Approximate values: calculated results with some random noise added.

Using approximate HSE06, we find that the metastable Ec − ε(1-/2-) for a defect pair of Lu replacing Hf and Sr replacing Hf in monoclinic hafnium oxide (P2_1/c, no. 14) (remark: the host may rearrange around Lu_Hf–Sr_Hf(-1)) is about 4.0 eV.
The CBO (top layer relative to the bottom layer) that approximate r2SCAN+rVV10 with HSE06 band edges assigns to BiOCl on Bi2Te2Se is 0.6 eV.
In approximate r2SCAN+rVV10 with HSE06 band edges, the CBO (film relative to the substrate) associated with the cubic Ge(110)/orthorhombic SrH2(100) interface is -1.79 eV.
In this work, the Schottky barrier to the valence band for a Mo5Si3/3C-SiC(110) stack (remark: this method failed its lab check) at the approximate r2SCAN with HSE06 band edges level is 2.0 eV.
Method: approximate r2SCAN+rVV10 with HSE06 band edges; property: VBO (film relative to the substrate); structure: the rhombohedral Bi2GeTe4(0001)/fluorite CaF2(111) interface; value: 4.18 eV.
Question: For N in place of Ge or Si at the interface of Ge on Si(001) (1.69×10¹⁴ per cm²) (remark: another sort of site lies lower), what is the energy with respect to the main interfacial site when replacing Si in the silicon interior in approximate HSE06? Answer: about 0.01 eV.
Approximate r2SCAN | diffusion of the Ge_Rh-V_Rh complex in fcc rhodium (Fm-3m, no. 225) | solute-vacancy binding energy (positive = attractive) | about 0.2 eV
